Surrogate-model predictions

{"formula": "Gd3NbO7(100) (Cmcm)/cesium hexachloroplatinate (100) (Fm-3m) junction", "xc": "surrogate r²SCAN+rVV10", "work of separation W_sep [J m-2]": 1.1}
{"formula": "I-43d Y2C3(110) on Fm-3m AgBr(111)", "xc": "surrogate r²SCAN+rVV10", "remark": "this method failed a lab check: work of separation", "work of separation W_sep [J m-2]": 2.1}
{"formula": "Al-terminated Ta2AlC(0001) covered by titanium aluminide (101)", "xc": "surrogate r²SCAN+rVV10", "remark": "this method has passed no lab check, and failed one on pairs that react", "work of separation W_sep [J m-2]": 3.3}
{"formula": "TiRe(100) (Pm-3m)/molybdenum disulfide (0001) (R3m) junction", "xc": "surrogate r²SCAN+rVV10", "remark": "this method failed a lab check: work of separation", "work of separation W_sep [J m-2]": 2}
{"formula": "Cmcm LaRh(010) on P4/mbm Nb3B2(111)", "xc": "surrogate r²SCAN+rVV10", "work of separation W_sep [J m-2]": 2.5}
{"formula": "Ta2AlC(0001) (P63/mmc)/V3B2(110) (P4/mbm) junction", "xc": "surrogate r²SCAN+rVV10", "work of separation W_sep [J m-2]": 5.9}
{"formula": "Fm-3m HoS(100) on Cmc21 Bi2GeO5(110)", "xc": "surrogate r²SCAN+rVV10", "remark": "this method failed a lab check: work of separation", "work of separation W_sep [J m-2]": 1.7}
{"formula": "pentamolybdenum trisilicide (101) (I4/mcm)/Cu3Sn(100) (Pmmn) junction", "xc": "surrogate r²SCAN+rVV10", "work of separation W_sep [J m-2]": 3.1}
{"formula": "P63/mmc Mg(0001) on R-3m RbLaO2(0001)", "xc": "surrogate r²SCAN+rVV10", "remark": "this method failed a lab check: work of separation", "work of separation W_sep [J m-2]": 0.2}
{"formula": "Fm-3m YH2(111) on Pnma Ru4Si3(001)", "xc": "surrogate r²SCAN+rVV10", "work of separation W_sep [J m-2]": 2.5}
{"formula": "P21 HfZrO4(001) [ferroelectric hafnia (100)] on I-42d SiO2(110)", "xc": "surrogate r²SCAN+rVV10", "work of separation W_sep [J m-2]": 3.2}
{"formula": "sodium(110) (Im-3m)/cadmium cyanamide (11-20) (R-3m) junction", "xc": "surrogate r²SCAN+rVV10", "remark": "this method failed a lab check: work of separation", "work of separation W_sep [J m-2]": 0.9}
{"formula": "GeAsSe(001) (Pnna)/lanthanum borate (101) (Pnma) junction", "xc": "surrogate r²SCAN+rVV10", "work of separation W_sep [J m-2]": 0.4}
{"formula": "Fm-3m SnF3(100) on P63/mmc MoTe2(0001)", "xc": "surrogate r²SCAN+rVV10", "work of separation W_sep [J m-2]": 0.2}
{"formula": "ThGe(100) (Fm-3m)/ErMg(100) (Pm-3m) junction", "xc": "surrogate r²SCAN+rVV10", "work of separation W_sep [J m-2]": 2.1}
{"formula": "Ti2AlC(0001) (P63/mmc)/argon(111) (Fm-3m) junction", "xc": "surrogate r²SCAN+rVV10", "remark": "this method failed a lab check: work of separation", "work of separation W_sep [J m-2]": 0.2}